Properties predicted by machine learning for known or invented materials (not calculations).

## SrMnRhO$_{6}$ (#149), (2$\bar{1}$$\bar{1}$2) facet, from the bulk band edges
ML-DFT (r2SCAN) results
IP: 5.98 eV

## MnV$_{3}$O$_{6}$ (#12), (1 1 $\bar{1}$) facet, from the bulk band edges
ML-DFT (r2SCAN) results
IP: 4.21 eV

## RbTi2H2F11 (P-1), (001) surface, from the bulk band edges
ML-hybrid DFT (HSE06) results
IP: 11.15 eV

## ordered ZnSiAs$_{1.5}$P$_{0.5}$ (#5), (1 0 0) facet, from the bulk band edges
ML-DFT (r2SCAN) results
IP: 5.50 eV

## Fr4K3NaSn4S12 (C2/m), (100) surface, from the bulk band edges
ML-hybrid DFT (HSE06) results
IP: 5.25 eV

## Rb$_{2}$Tl$_{4}$O$_{7}$ (#162), (11$\bar{2}$0) facet, from the bulk band edges
ML-DFT (r2SCAN) results
IP: 5.70 eV

## BaSr$_{2}$MgSi$_{2}$O$_{8}$ (#147), (01$\bar{1}$1) facet, from the bulk band edges
ML-DFT (r2SCAN) results
IP: 4.96 eV

## BaIn$_{2}$Se$_{2}$S$_{2}$ (#66), (0 1 1) facet, from the bulk band edges
ML-r2SCAN+rVV10 results
IP: 6.31 eV

## Ca$_{2}$Ge$_{3}$O$_{8}$ (#12), (1 1 0) facet, from the bulk band edges
ML-hybrid DFT (HSE06) results
IP: 7.83 eV

## RbHgBrF$_{2}$ (#160), (0001) facet, from the bulk band edges
ML-r2SCAN+rVV10 results
IP: 6.63 eV

## Ag$_{2}$SiTeS$_{2}$ (#36), (0 1 0) facet, from the bulk band edges
ML-hybrid DFT (HSE06) results
IP: 5.96 eV

## CsV(AsO$_{4}$)$_{2}$ (#12), (1 1 $\bar{2}$) facet, from the bulk band edges
ML-DFT (r2SCAN) results
IP: 7.95 eV